Output of a DFT surrogate for real and hypothetical materials

With ML-r²SCAN+rVV10, we obtain for a film of BaSe(100) on MgF2(100) (remark: this method failed a lab check) an ideal work of separation of 0.46 J/m2. Calculations on a film of cubic CuI(110) on MgS(100) with ML-r²SCAN+rVV10 (remark: this method failed a lab check) yield an ideal work of separation of 0.21 J/m2. With ML-r²SCAN+rVV10, we obtain for Cmc21 Ag2GeS3(110) on P-3m1 La2O2Se(0001) (remark: this method failed a lab check) an ideal work of separation of 0.77 J/m2. Calculations on Pnnm RuP2(010) on P21/m V2O5(001) with ML-r²SCAN+rVV10 (remark: this method failed a lab check) yield an ideal work of separation of 0.89 J/m2.